Surrogate-model predictions

{"compound": "Mg2PN3(100) on top of RuAl2(111)", "method": "ML-predicted r2SCAN+rVV10", "work of separation per unit area [J/m2]": 1.74}
{"compound": "Pd(111) coating on ScPO4(100)", "method": "ML-predicted r2SCAN+rVV10", "remark": "this method failed a lab check: a work of adhesion's change between two substrates", "interface separation energy [J/m2]": 0.83}
{"compound": "Cs2O(0001) on top of rhombohedral LaAlO3(0001)", "method": "ML-predicted r2SCAN+rVV10", "work of separation per unit area [J/m2]": 0.66}
{"compound": "Cs2PtC2(10-10) on top of Si(100)", "method": "ML-predicted r2SCAN+rVV10", "work of separation per unit area [J/m2]": 0.55}
{"compound": "I4/mcm Mo5Si3(101) on Pnma Pt2Ge3(100)", "method": "ML-predicted r2SCAN+rVV10", "work of separation per unit area [J/m2]": 3.48}
{"compound": "LaOF(101) on top of Li2Te(111)", "method": "ML-predicted r2SCAN+rVV10", "work of separation per unit area [J/m2]": 0.54}
{"compound": "ZrAl3(101) on top of Mo(110)", "method": "ML-predicted r2SCAN+rVV10", "work of separation per unit area [J/m2]": 4.03}
{"compound": "VNi3(101) on top of Rh2P(111)", "method": "ML-predicted r2SCAN+rVV10", "work of separation per unit area [J/m2]": 4.06}
{"compound": "Cu(110) on top of Sr4P2O(110)", "method": "ML-predicted r2SCAN+rVV10", "remark": "this method failed a lab check: work of separation", "work of separation per unit area [J/m2]": 1.46}
{"compound": "Pd(110) on top of Cu2GeSe3(010)", "method": "ML-predicted r2SCAN+rVV10", "remark": "this method failed a lab check: work of separation", "work of separation per unit area [J/m2]": 2.49}
{"compound": "NiS(11-20) on top of CuBS2(101)", "method": "ML-predicted r2SCAN+rVV10", "remark": "this method failed a lab check: work of separation", "work of separation per unit area [J/m2]": 0.98}
{"compound": "NbGe2(10-10) on top of PtAl(100)", "method": "ML-predicted r2SCAN+rVV10", "work of separation per unit area [J/m2]": 2.44}
{"compound": "CoAl(110) coating on zinc blende-structured SiC(110)", "method": "ML-predicted r2SCAN+rVV10", "remark": "this method failed its lab check", "interface separation energy [J/m2]": 3.05}
{"compound": "Cu2MgSiSe4(110) on top of BaTe2(112)", "method": "ML-predicted r2SCAN+rVV10", "work of separation per unit area [J/m2]": 0.63}
{"compound": "MgCN2(01-12) on top of MgF2(100)", "method": "ML-predicted r2SCAN+rVV10", "work of separation per unit area [J/m2]": 0.53}
{"compound": "I4/mcm Cr5B3(101) on Pnma SrSnO3(001)", "method": "ML-predicted r2SCAN+rVV10", "remark": "this method failed a lab check: work of separation", "work of separation per unit area [J/m2]": 2.98}
{"compound": "Nb5Te4(110) on top of KH(100)", "method": "ML-predicted r2SCAN+rVV10", "remark": "this method failed a lab check: work of separation", "work of separation per unit area [J/m2]": 0.27}
{"compound": "YbHg(110) on top of NiSi(001)", "method": "ML-predicted r2SCAN+rVV10", "work of separation per unit area [J/m2]": 2.36}
{"compound": "SrSn(001) on top of Ba3V2O8(0001)", "method": "ML-predicted r2SCAN+rVV10", "remark": "this method failed a lab check: work of separation", "work of separation per unit area [J/m2]": 0.48}
{"compound": "Mg(0001) coating on Si-terminated Mo5Si3(110)", "method": "ML-predicted r2SCAN+rVV10", "remark": "this method has passed no lab check, and failed one on pairs that react", "interface separation energy [J/m2]": 1.75}
{"compound": "P63/mmc Ti3Al(0001) on Cmcm YSi(010)", "method": "ML-predicted r2SCAN+rVV10", "work of separation per unit area [J/m2]": 2.26}
{"compound": "In(110) on top of WC(10-10)", "method": "ML-predicted r2SCAN+rVV10", "work of separation per unit area [J/m2]": 1.87}
{"compound": "NiB(010) on top of V3B2(100)", "method": "ML-predicted r2SCAN+rVV10", "work of separation per unit area [J/m2]": 5.03}
{"compound": "VB(010) on top of PdSb2(100)", "method": "ML-predicted r2SCAN+rVV10", "work of separation per unit area [J/m2]": 2.99}